Estimates for ideal, clean interfaces

molybdenum disilicide-structured MoSi2(110) with a W(110) overlayer was studied in estimated r2SCAN+rVV10 (remark: this method has passed no lab check, and failed one on pairs that react), where its work of separation equals 5.04 J/m².

Within estimated r2SCAN+rVV10, Cmcm HfSi2(010) on F-43m ZnS(110) (remark: this method failed a lab check: work of separation) is found to have a work of separation of 1.56 J/m².

the Pnma Sr3SiO(001)/Fm-3m Tl2PtCl6(110) interface was studied in estimated r2SCAN+rVV10, where its work of separation equals 1.81 J/m².

Within estimated r2SCAN+rVV10, rock salt-structured MgO(001) with a Pt(001) overlayer (remark: this method failed a lab check: a work of adhesion's change between two substrates) is found to have a work of separation of 1.12 J/m².